Estimates for ideal, clean interfaces

Task: estimate the ML-estimated r²SCAN+rVV10 result for Cmcm TlI(010) on P42/mnm ZnF2(100).
Answer: work of separation 0.31 J/m²

Q: What does ML-estimated r²SCAN+rVV10 give for RuAl(110) on TaN(11−20) (ε-TaN structure) (remark: this method has passed no lab check, and failed one on pairs that react)?
A: The work of separation is 3.15 J/m².

Task: estimate the ML-estimated r²SCAN+rVV10 result for SrNb4O6 (001) (P4/mmm) with a Co2MnGa (110) (Fm-3m) overlayer.
Answer: work of separation 1.78 J/m²

Task: estimate the ML-estimated r²SCAN+rVV10 result for Fm-3m DyH2(111) on R-3m AgScO2(01-12) (remark: this method failed a lab check: work of separation).
Answer: work of separation 1.81 J/m²

Task: estimate the ML-estimated r²SCAN+rVV10 result for 6H SiC(0001)B on P-3m1 SnS2(0001).
Answer: work of separation 1.09 J/m²

Q: What does ML-estimated r²SCAN+rVV10 give for WSi2 (001) (I4/mmm) with a CoSi2 (111) (Fm-3m) overlayer?
A: The work of separation is 3.15 J/m².

Task: estimate the ML-estimated r²SCAN+rVV10 result for CdTe (110) (F-43m) with a GaBO3 (10-11) (R-3c) overlayer.
Answer: work of separation 0.42 J/m²

Q: What does ML-estimated r²SCAN+rVV10 give for SrZrO3 (110) (Pm-3m) with a Ni2Si (001) (Pnma) overlayer (remark: this method failed a lab check: work of separation)?
A: The work of separation is 1.64 J/m².

Task: estimate the ML-estimated r²SCAN+rVV10 result for Ge2ON2 (010) (Cmc2_1) with a ScB12 (111) (Fm-3m) overlayer (remark: this method failed a lab check: work of separation).
Answer: work of separation 3.48 J/m²

Task: estimate the ML-estimated r²SCAN+rVV10 result for Ag(111) on CaO(110) (rock salt structure) (remark: this method failed a lab check: a work of adhesion's change between two substrates).
Answer: work of separation 1.21 J/m²

Task: estimate the ML-estimated r²SCAN+rVV10 result for La(001) on C(0001) (graphite structure) (remark: this method failed its lab check).
Answer: work of separation 0.88 J/m²

Q: What does ML-estimated r²SCAN+rVV10 give for Rb2PtCl6 (110) (Fm-3m) with a NbGe2 (10-10) (P6_222) overlayer (remark: this method failed a lab check: work of separation)?
A: The work of separation is 1.47 J/m².

Task: estimate the ML-estimated r²SCAN+rVV10 result for Fm-3m Ni(100) on Fddd TiSi2(010).
Answer: work of separation 4.58 J/m²

Q: What does ML-estimated r²SCAN+rVV10 give for Tm2O2S (01-11) (P-3m1) with a Sn (110) (I4_1/amd) overlayer (remark: this method failed a lab check: work of separation)?
A: The work of separation is 0.8 J/m².

Task: estimate the ML-estimated r²SCAN+rVV10 result for R-3m PtTe(0001) on Fm-3m Rb2O(110) (remark: this method failed a lab check: work of separation).
Answer: work of separation 0.59 J/m²

Q: What does ML-estimated r²SCAN+rVV10 give for Sr2Si (010) (Pnma) with a NaTmS2 (10-14) (R-3m) overlayer?
A: The work of separation is 1.02 J/m².

Q: What does ML-estimated r²SCAN+rVV10 give for R-3m RbLuSe2(0001) on Cmcm Ta3N5(001)?
A: The work of separation is 0.36 J/m².

Q: What does ML-estimated r²SCAN+rVV10 give for Mg4Nb2O9 (0001) (P-3c1) with a ScB12 (111) (Fm-3m) overlayer (remark: this method failed a lab check: work of separation)?
A: The work of separation is 1.28 J/m².

Task: estimate the ML-estimated r²SCAN+rVV10 result for Bi2Al4O9 (100) (Pbam) with a Pd20Te7 (01-12) (R-3) overlayer (remark: this method failed a lab check: work of separation).
Answer: work of separation 0.97 J/m²

Task: estimate the ML-estimated r²SCAN+rVV10 result for PbClF (001) (P4/nmm) with an In (101) (I4/mmm) overlayer (remark: this method failed a lab check: work of separation).
Answer: work of separation 0.27 J/m²

Q: What does ML-estimated r²SCAN+rVV10 give for BAs (111)A (F-43m) with a NaYS2 (0001) (R-3m) overlayer?
A: The work of separation is 0.33 J/m².

Task: estimate the ML-estimated r²SCAN+rVV10 result for BeF2 (10-11) (P3_121) with a ZrW2 (111) (Fd-3m) overlayer (remark: this method failed a lab check: work of separation).
Answer: work of separation 1.18 J/m²

Q: What does ML-estimated r²SCAN+rVV10 give for LaPt2 (110) (Fd-3m) with a Hf5Te4 (110) (I4/m) overlayer?
A: The work of separation is 1.79 J/m².

Task: estimate the ML-estimated r²SCAN+rVV10 result for WN (10-10) (P-6m2) with a Sn (100) (I4_1/amd) overlayer.
Answer: work of separation 0.8 J/m²